Surrogate-model predictions

{"compound": "4H-silicon carbide", "system": "phosphorus–iron complex (P(C)–Feᵢ)", "method": "ML-predicted HSE", "pair binding energy (neutral defects, energy released on pairing) [eV]": 0.13}